Surrogate-model predictions

We ran ML-predicted r2SCAN+rVV10 on I4/m Zr5Te4(100) on P213 RhSi(110) and found that its work of separation is 1.1 J/m².